Learned estimates of DFT results for known or invented materials (not calculations):

BaSiO$_3$(001) covered by Pm(0001) by ML-r²SCAN+rVV10 with HSE06 band edges (remark: this method failed a lab check; 4f levels left out) -> Schottky barrier to the conduction band 0.89 eV
InGa$_3$N$_4$(010) [wurtzite (11-20)] covered by Gd$_2$BiO$_2$(001) by ML-r²SCAN+rVV10 with HSE06 band edges (remark: this method failed a lab check; 4f levels left out) -> Schottky barrier to the conduction band 0.02 eV
SrZn$_2$As$_2$(10-11) covered by hexagonal La(0001) by ML-r²SCAN+rVV10 with HSE06 band edges (remark: this method failed a lab check) -> Schottky barrier to the conduction band 0.36 eV
Mg$_2$Si(111) covered by NiSi(011) by ML-r²SCAN+rVV10 with HSE06 band edges (remark: this method failed a lab check) -> Schottky barrier to the conduction band 0.02 eV